TiPt8 on c-BN(001) by ML-r2SCAN with HSE06 band edges (remark: this method failed a lab check) -> Schottky barrier Φn 3.5 eV
film of PdTe2 on ZnO(000-1) by ML-r2SCAN with HSE06 band edges (remark: this method failed a lab check) -> Schottky barrier Φn 1.5 eV
film of RhGe on O-terminated diamond(100) by ML-r2SCAN with HSE06 band edges (remark: this method failed a lab check) -> Schottky barrier Φn 3.2 eV
film of Ag3In on SiGe(100) by ML-r2SCAN with HSE06 band edges (remark: this method failed a lab check) -> Schottky barrier Φn 0.8 eV
film of Hf2Ni on AlGaN2(0001) by ML-r2SCAN with HSE06 band edges (remark: this method failed a lab check) -> Schottky barrier Φn 0.9 eV
film of Ni3B on 6H-SiC(0001) by ML-r2SCAN with HSE06 band edges (remark: this method failed a lab check) -> Schottky barrier Φn 1.2 eV
ZrRh3 on c-BN(110) by ML-r2SCAN with HSE06 band edges (remark: this method failed a lab check) -> Schottky barrier Φn 3.0 eV
film of YCu5 on Si(110) by ML-r2SCAN with HSE06 band edges (remark: this method failed a lab check) -> Schottky barrier Φn 0.4 eV